Estimates for ideal, clean interfaces

P42/nmc ZrO2(001)/Fd-3m ZnAl2S4(100) | ML-estimated r²SCAN+rVV10 | work of separation per unit area: 0.8 J/m2